# Values estimated by a neural network for real and hypothetical materials (not calculations)

When Si vacancy hopping in tetragonal Si3Sr in I4/mmm (path: the easiest) is calculated with ML-r2SCAN on a learned potential's paths, the activation barrier for hopping is 0.5 eV. We ran ML-r2SCAN+rVV10 on Se in dilute solid solution in rhombohedral Sb in R-3m and found that its solution energy referenced to the solute's elemental chemical potential is -0.1 eV. When a F atom occupying an O lattice site in rhombohedral AlCsO2 in R-3m is calculated with ML-DD-RSH-CAM (remark: further charges may be stable), the trap level E_t − E_v (1+/0) is 6.6 eV. When monoclinic K3Mo4Na2O24Sr3V4 in C2 is calculated with ML-r2SCAN, the shear modulus μ is 114 GPa. We ran ML-r2SCAN+rVV10 on a-Si18.7Hf14.7O66.7 (remark: a learned potential made the glass) and found that its Young's modulus is 84 GPa. When monoclinic Fe2S5SbSc(11-1) in P21/m is calculated with ML-r2SCAN+rVV10, the surface energy is 0.5 J/m^2. We ran ML-r2SCAN on rhombohedral ordered KI0.2Cl0.8(10-17) in R-3m and found that its surface energy is 0.2 J/m^2. When the (010) surface of SrCoSi2O6 in C2/c (from the bulk band edges) is calculated with ML-r2SCAN+U, the IP is 6.2 eV. We ran ML-r2SCAN on BaAu3Ga in I4mm and found that its bulk modulus B is 71 GPa. We ran ML-r2SCAN on a-SiO2/(Y,Ho)O_x/a-HfO2 (Y:Ho = 75:25 in the interlayer) (remark: a learned potential made the glass; this method failed a lab check; the HfO2 is largely crystalline) and found that its V_t shift is -0.38 V. We ran ML-r2SCAN on hexagonal Ba2La2O12Pd3Zn(11-20) in P63mc (from the bulk band edges) and found that its IP is 5.8 eV. When the Al0.625Ga0.375N/In0.1875Ga0.8125N heterojunction, strained to GaN (0001) is calculated with ML-HSE06+SOC (remark: this method failed a lab check), the CBO (In0.1875Ga0.8125N − Al0.625Ga0.375N) is -1.3 eV.